Machine-learning estimates, not calculations

crystal	space group	system	functional	result
zinc-blende ZnS	F-43m, No. 216	vanadium interstitial migration, charge state +1	ML-estimated DFT-r2SCAN	migration barrier 1.01 eV
SiC	-	Mo interstitial with charge +2, 3C	ML-predicted r2SCAN	migration enthalpy 2.38 eV
CdTe	F-43m	S migration by the interstitial mechanism, zinc-blende, charge -2	ML-estimated r2SCAN	migration barrier 0.97 eV
GaAs	F-43m	C(i) [+2], zinc-blende	ML-HSE06	long-range migration barrier 1.08 eV
TiO2	-	vacancy-assisted As on O sites (with V_O), q = +1, anatase	ML-predicted r2SCAN	rate-limiting migration barrier 2.17 eV
α-quartz SiO2	-	interstitially diffusing Ga in the +3 charge state	ML-r2SCAN	migration barrier 0.2 eV
WS2	P63/mmc	Be interstitial, q = +2, bulk 2H	ML-r2SCAN	long-range migration barrier 0.73 eV
ZrO2	-	diffusing Sb interstitials in the +1 charge state, monoclinic	ML-estimated r2SCAN	rate-limiting migration barrier 2.42 eV
fluorite-type NiSi2	-	Ni-site O with an adjacent Ni vacancy	ML-predicted r2SCAN	activation energy for migration 2.94 eV
CaF2	Fm-3m	+2 state of interstitial Be atoms, fluorite-type	surrogate HSE06	migration barrier 0.92 eV
Cu2O	-	Au in interstitial configuration with charge +1, cuprite	ML-predicted r2SCAN	migration barrier 0.5 eV
fluorite-type CoSi2	-	Zr_Si with a neighbouring V_Si	ML-estimated r2SCAN	migration barrier 2.07 eV
bulk 2H-MoS2	-	W(i) with charge +2	surrogate HSE06	hopping barrier for long-range diffusion 1.42 eV
θ-Al2O3	-	W interstitial in charge state +1	ML-estimated r2SCAN	kinetic barrier to long-range diffusion 0.8 eV
wurtzite BeO	-	vacancy-mediated Fe_Be (V_Be partner) with charge -2	ML-predicted r2SCAN	activation energy for migration 2.48 eV
BAs	F-43m	Cr migration by the interstitial mechanism, zinc-blende, charge +2	ML-predicted HSE06	migration barrier 2.04 eV
Sc2O3	Ia-3	interstitial Ta atoms [+5], bixbyite	ML-HSE06	migration energy 2.29 eV
GaN	-	diffusing Re interstitials, q = +2, wurtzite	estimated r2SCAN	migration enthalpy 1.4 eV
hexagonal La2O3	-	interstitial Pd in charge state +1	ML-HSE06	migration barrier 0.83 eV
SnO2	P42/mnm	mobile interstitial Pd carrying total charge +3, rutile	ML-estimated r2SCAN	activation energy for migration 0.86 eV
GeO2	-	-1 state of H_i, α-quartz	ML-r2SCAN	migration enthalpy 0.88 eV
C	Fd-3m	interstitial Ti diffusion, diamond-cubic, charge +1	surrogate HSE06	hopping barrier for long-range diffusion 2.33 eV
LiTaO3	R3c	H_i carrying total charge -1, rhombohedral	surrogate r2SCAN	migration barrier 0.92 eV
bixbyite Y2O3	-	Lu interstitial in the +3 charge state	ML-predicted r2SCAN	kinetic barrier to long-range diffusion 1.93 eV
ZnSe	F-43m	migration of interstitial gold, zinc-blende, charge +1	ML-predicted HSE06	diffusion barrier 0.46 eV
zinc-blende ZnTe	-	interstitial Sb atom [0]	surrogate r2SCAN	migration enthalpy 0.59 eV
HfSiO4	-	diffusing Mo interstitials in the +3 charge state, zircon-type	estimated HSE06	migration barrier 1.11 eV
zinc-blende AlAs	-	interstitial Lu in the +1 charge state	estimated HSE06	energy barrier for diffusion (excluding formation) 1.75 eV
ZnO	P63mc	titanium hopping via vacancies, wurtzite, on Zn's site, paired with a vacancy of Zn, charge 0	ML-predicted HSE06	migration barrier 1.46 eV
HfO2	P21/c	Y hopping via vacancies, monoclinic, on Hf's site, paired with a vacancy of Hf, charge -5	surrogate r2SCAN	migration enthalpy 2.66 eV
LaAlO3	R-3c	Ge interstitial in the -2 charge state, rhombohedral	ML-r2SCAN	rate-limiting migration barrier 1.14 eV
BN	P63/mmc	migration of interstitial cobalt, hexagonal, charge +1	ML-estimated r2SCAN	migration energy 0.18 eV